Estimated by a model fitted to DFT

ML-r²SCAN+rVV10 gives Fm-3m Cu(110) on Pa-3 RuTe2(110) (remark: this method failed a lab check: work of separation) a separation work of 1.91 J/m2.

ML-r²SCAN+rVV10 predicts that a film of cubic YPt₃ (110) on cubic Laves phase PrPt₂ (110) has a separation work of 4.21 J/m2.

ML-r²SCAN+rVV10 gives a film of bcc Na (110) on hexagonal PdTe (101̄0) a separation work of 1.47 J/m2.

ML-r²SCAN+rVV10 gives a film of trigonal ZrTe₂ (0001) on CsCl-type PrHg (111) a separation work of 1.41 J/m2.

ML-r²SCAN+rVV10 predicts that the interface between Cu₃Au (111) and ZnO (101̄0) (remark: this method failed a lab check: a work of adhesion's change between two substrates) has an ideal work of separation (W_sep) of 1.54 J/m2.

ML-r²SCAN+rVV10 predicts that a film of bcc Li (110) on cubic C (110) (remark: this method failed a lab check: work of separation) has a separation work of 2.48 J/m2.

ML-r²SCAN+rVV10 predicts that a film of rhombohedral LaCuO₂ (011̄2) on tetragonal Sm₂O₂Te (103) has a separation work of 1.07 J/m2.

ML-r²SCAN+rVV10 gives P63/mcm Hf5Si3(10-10) on Pbca HfO2(010) (remark: this method failed a lab check: work of separation) a separation work of 2.76 J/m2.

ML-r²SCAN+rVV10 predicts that a film of rhombohedral Bi (0001) on monoclinic AlNbO₄ (110) (remark: this method failed a lab check: work of separation) has a separation work of 0.39 J/m2.

ML-r²SCAN+rVV10 gives a film of tetragonal ZrH₂ (112) on rock-salt TbTe (100) a separation work of 1.31 J/m2.

ML-r²SCAN+rVV10 predicts that R-3m Bi3Se4(0001) on P21/c Ba2Bi2O5(10-1) (remark: this method failed a lab check: work of separation) has a separation work of 0.27 J/m2.

ML-r²SCAN+rVV10 predicts that a film of α-Pt₂Si (101) on cubic BaZrO₃ (110) (remark: this method failed a lab check: work of separation) has a separation work of 1.28 J/m2.